Q: What does ML-r2SCAN give for GdIn3O6 (space group P212121)?
A: The mh is 7.7 m₀.

Q: What does ML-r2SCAN+U give for RaSrTaF8 (space group P21/m)?
A: The mh is 29.4 m₀.

Q: What does ML-r2SCAN+rVV10 give for Cs4BeBi2 (space group R-3m)?
A: The mh is 1.98 m₀.

Task: estimate the ML-r2SCAN+rVV10 result for GaSiP (space group Imm2).
Answer: mh 0.39 m₀

Task: estimate the ML-r2SCAN result for NaLaGeO4 (space group Pnma).
Answer: mh 4.0 m₀

Task: estimate the ML-r2SCAN result for BaNb2(PO4)2F2 (space group P212121).
Answer: mh 5.3 m₀

Task: estimate the ML-HSE06 with spin-orbit coupling where it matters, averaged at 300 K, over all directions result for TlBaI3 (space group P63).
Answer: ⟨mh*⟩ (HSE06) 1.55 m₀

Q: What does ML-r2SCAN+U give for BeGeVO5 (space group C2/c)?
A: The mh is 4.8 m₀.